Surrogate-model predictions

Within ML-predicted r2SCAN, diffusion of the Ti_Zn-V_Zn complex in wurtzite zinc(II) oxide (-2 charge state) is found to have a migration barrier of 1.34 eV.
Within ML-predicted r2SCAN, migration of the Ge interstitial in rutile titania (+2 charge state) is found to have a migration barrier of 0.85 eV.
Within ML-estimated r2SCAN, migration of the As interstitial in θ-aluminum oxide (+3 charge state) is found to have a migration barrier of 1.08 eV.
C migration by the interstitial mechanism in ZrSiO4 (I41/amd) (zircon-type, charge -2) was studied in ML-r2SCAN, where its migration barrier equals 1.26 eV.
Migration of the Mn interstitial in ordered zinc-blende SiGe (+2 charge state) was studied in ML-estimated r2SCAN, where its migration barrier equals 0.68 eV.
Within ML-estimated r2SCAN, vacancy-mediated vanadium diffusion on the Ti sublattice in rock-salt titanium monocarbide is found to have a migration barrier of 5.04 eV.
Within ML-estimated r2SCAN, migration of the vanadium interstitial in monoclinic hafnia (+3 charge state) is found to have a migration barrier of 2.51 eV.
Vacancy-assisted diffusion of substitutional Br on As sites in zinc-blende AlAs (q = +3) was studied in ML-predicted HSE06, where its migration barrier equals 2.43 eV.